{"compound": "β-NpBr3", "method": "ML-r2SCAN+rVV10", "estimated energy gap including spin-orbit interaction [eV]": 1.4}